Values estimated by a neural network (not first-principles results):

Zr3Au deposited on α-Ga2O3(0001); ML-r²SCAN with HSE06 band edges (remark: this method failed a lab check); electron barrier -0.04 eV
SnVTl7Mn2K6Br22 (space group Cc, no. 9); ML-r²SCAN+U+rVV10; electron effective mass 12.3 m_e
KGa3(110) on top of CaWO4(112); ML-r²SCAN+rVV10 with HSE06 band edges; valence offset (film less substrate) 4.78 eV
NdPrLi2Te4 (space group P2/m, no. 10), Pr(Li) defect, under the most favorable growth conditions for the defect; ML-r²SCAN with HSE06 band edges (remark: further charges may be stable); formation energy with Fermi level in mid gap -0.88 eV
TaTi9Zn3SiMo (space group P-6m2, no. 187); ML-r²SCAN; plasma frequency 2.07 eV
Co4Al6PuNd2 (space group Pmm2, no. 25); ML-r²SCAN; formation energy -0.39 eV/atom
Y2MgN (space group P63/mmc); ML-GGA-PBEsol; bulk modulus 63 GPa
Ga4Rh5Co (space group P4/mmm, no. 123); ML-r²SCAN; bulk modulus 216 GPa
BaHf0.75Ti0.25O3/LaScO3 on Sr0.5Pb0.5Zr0.5Ti0.5O3(001); an ML model of a dielectric-dependent hybrid + spin-orbit coupling (remark: this method failed a lab check); hole barrier from the first layer into the second -0.21 eV
Mo(110) on Pt2Si(101) (ThH2 structure); ML-r²SCAN+rVV10 (remark: this method failed a lab check); work of separation 3.82 J/m²
Ca3Mg7Cl4O10 (space group P-1); ML-r²SCAN+rVV10; bulk modulus 73 GPa
Cs2Pb2Sb3 (space group C2/c); ML-HSE06; predicted band gap 0.72 eV
Mo2Li3Cl9 (space group P6_3/mmc, no. 194); ML-r²SCAN+U+rVV10; electron effective mass 4.5 m_e
Ta16Co3Ge12Os (space group I-43m); ML-r²SCAN; bulk modulus 200 GPa
Sn3TiCa4O12 (space group R3c, no. 161); ML-r²SCAN; shear modulus 84 GPa
film of Na(110) on ZrO2(−111) (baddeleyite type); ML-r²SCAN+rVV10 (remark: this method failed a lab check); work of separation 0.67 J/m²
Fe4In4Th6Hf5 (space group P-42c, no. 112); ML-r²SCAN; plasma frequency 2.02 eV
double-layer Ta2CS2; ML-r²SCAN+rVV10 (remark: this method failed a lab check); work of separation 0.385 J/m²
monolayer GaTe on Zn(0001); ML-r²SCAN+rVV10; unrelaxed work of separation 0.35 J/m²
NpKF4 (space group Cmmm, no. 65), 300 K; ML-r²SCAN; isotopically pure lattice thermal conductivity 2.84 W/(m K)
RuAl deposited on AlGaN2(10-10); ML-r²SCAN with HSE06 band edges (remark: this method failed a lab check); electron barrier 2.07 eV
Sn8LiCs4TeBr3Cl16 (space group P1, no. 1); ML-HSEsol; electronic permittivity 3.99
NbZr3Ge2N2 (space group R-3m, no. 166); ML-r²SCAN; resistivity at 300 K 47 μΩ cm
AlAs(110) on top of Ge3N4(10-10); ML-r²SCAN+rVV10 with HSE06 band edges; valence offset (film less substrate) 0.93 eV
SrZr0.5Ti0.5O3/CaZr0.75Ti0.25O3 heterostructure on a (001) KTa0.25Nb0.75O3 substrate; an ML model of a dielectric-dependent hybrid + spin-orbit coupling (remark: this method failed a lab check); hole barrier from the first layer into the second 0.12 eV
VTiNaO5(101) surface (space group C2/c, no. 15); ML-r²SCAN; ionization potential 7.04 eV
TiNi2Si2 (space group I4/mmm), (100) surface; ML-RPBE; adsorption energy of O by RPBE -1.55 eV
Bi2O6S (space group C2/c, no. 15), C(Bi) defect, under the most favorable growth conditions for the defect; ML-r²SCAN with HSE06 band edges (remark: further charges may be stable); formation energy with Fermi level in mid gap 2.70 eV
C8H10CoN8O6 (space group P-1, no. 2); ML-HSE06; predicted band gap 3.44 eV
PbPuBr6 (space group C2/m); ML-r²SCAN+rVV10; hole mass 1.28 m_e
Nb2SnS6 (space group Pbcn), (010) surface; ML-r²SCAN; surface energy 0.16 J/m2
CdSrSe2 (space group Pmc2_1, no. 26); ML-r²SCAN+rVV10; hole mass 1.06 m_e